Cr₃Mo (space group P6mm) was studied in ML-r²SCAN, where its Debye temperature of the mean phonon frequency equals 434 K.
RbIn₃Mo₂O₈(OH)₆ (space group R3̄m) was studied in ML-r²SCAN, where its Debye temperature of the mean phonon frequency equals 1257 K.
K₂CaTiO₄ (space group P3m1) was studied in ML-r²SCAN, where its Debye temperature of the mean phonon frequency equals 565 K.
Cu₂InAlTe₄ (space group I4̄2m) was studied in ML-r2SCAN+rVV10, where its Debye temperature of the mean phonon frequency equals 268 K.